Machine-learning estimates, not calculations

Calculations on the V_Si-Fe_i pair in silicon with ML-predicted HSE06 yield a fixed-charge binding energy (q = +1) of 1.51 eV.